According to ML-RPBE, a (001) slab of AlGa₂₆InTi₈BaO₅ [I4mm] has an E_ads of OH (RPBE) of -0.2 eV.